# Predictions of a model fitted to DFT for real and hypothetical materials

When a-Ge0.38Zr0.35Al0.27O1.865 is calculated with ML-DFT-r2SCAN (remark: a learned potential made the glass), the static dielectric constant is 12.4.
When a-Ta0.75Ti0.25O2.375 is calculated with ML-DFT-r2SCAN (remark: a learned potential made the glass), the static dielectric constant is 21.2.
When amorphous aluminum silicon lanthanum oxynitride (Si/(Al+Si+La) = 0.34, La/(Al+Si+La) = 0.17, N/(N+O) = 0.22) is calculated with ML-DFT-r2SCAN (remark: a learned potential made the glass), the static dielectric constant is 10.8.
When a-Si0.63Ca0.18Al0.12B0.07O1.725 is calculated with ML-DFT-r2SCAN (remark: a learned potential made the glass), the static dielectric constant is 5.78.
When amorphous In75Ge15Hf10 oxide is calculated with ML-DFT-r2SCAN (remark: a learned potential made the glass), the static dielectric constant is 15.6.
When a-Ge0.41Sb0.13Se0.16S0.3 is calculated with ML-DFT-r2SCAN (remark: a learned potential made the glass), the static dielectric constant is 19.9.
We ran ML-DFT-r2SCAN on a-Zn0.49Sn0.36Ga0.15O1.435 (remark: a learned potential made the glass) and found that its static dielectric constant is 14.1.
We ran ML-DFT-r2SCAN on a-Si0.46Ge0.28Ti0.14Zn0.12O1.88 (remark: a learned potential made the glass) and found that its static dielectric constant is 6.22.
When amorphous Al47Si45P8 oxide is calculated with ML-DFT-r2SCAN (remark: a learned potential made the glass), the static dielectric constant is 5.27.
When amorphous Y45Zr35Fe20 oxide is calculated with ML-DFT-r2SCAN (remark: a learned potential made the glass), the static dielectric constant is 20.3.
We ran ML-DFT-r2SCAN on a-Al0.56B0.4Zr0.04O1.52 (remark: a learned potential made the glass) and found that its static dielectric constant is 6.90.
We ran ML-DFT-r2SCAN on a-Mn0.12Ge0.61C0.19H0.08 (mass density 2.488 g cm⁻³) (remark: a learned potential made the glass) and found that its static dielectric constant is 20.0.
We ran ML-DFT-r2SCAN on amorphous yttrium aluminum oxynitride (Al/(Y+Al) = 0.47, N/(N+O) = 0.5) (remark: a learned potential made the glass) and found that its static dielectric constant is 16.3.
When amorphous hafnium silicon aluminum oxynitride (Si/(Hf+Si+Al) = 0.38, Al/(Hf+Si+Al) = 0.06, N/(N+O) = 0.17) is calculated with ML-DFT-r2SCAN (remark: a learned potential made the glass), the static dielectric constant is 12.8.
We ran ML-DFT-r2SCAN on a-Al0.45B0.41Si0.09Sr0.05O1.52 (remark: a learned potential made the glass) and found that its static dielectric constant is 5.98.
When amorphous Ge13Te58Se29 is calculated with ML-DFT-r2SCAN (remark: a learned potential made the glass), the static dielectric constant is 22.4.
When a-Ga0.56Nb0.24Al0.2O1.74 is calculated with ML-DFT-r2SCAN (remark: a learned potential made the glass), the static dielectric constant is 12.7.
When amorphous La57Fe32Ge11 oxide is calculated with ML-DFT-r2SCAN (remark: a learned potential made the glass), the static dielectric constant is 20.3.
We ran ML-DFT-r2SCAN on a-Ge0.18As0.1Se0.72 (remark: a learned potential made the glass) and found that its static dielectric constant is 8.3.
When a-Ge0.17Sb0.27Te0.45Se0.11 is calculated with ML-DFT-r2SCAN (remark: a learned potential made the glass), the static dielectric constant is 38.9.
We ran ML-DFT-r2SCAN on a-Si0.47Zr0.31Te0.15Lu0.07O1.965 (remark: a learned potential made the glass) and found that its static dielectric constant is 9.9.
We ran ML-DFT-r2SCAN on a-Ta0.52La0.48O2.02 (remark: a learned potential made the glass) and found that its static dielectric constant is 20.9.
When amorphous P94W6 oxide is calculated with ML-DFT-r2SCAN (remark: a learned potential made the glass), the static dielectric constant is 5.88.
When amorphous Ge24In6Se57Te13 is calculated with ML-DFT-r2SCAN (remark: a learned potential made the glass), the static dielectric constant is 11.4.